Machine-learning estimates, not calculations

When the tetragonal Pt2Si (112)/hexagonal LiO (10-10) interface is calculated with ML-estimated r2SCAN+rVV10 (remark: this method failed a lab check: work of separation), the work of separation is 0.66 J/m².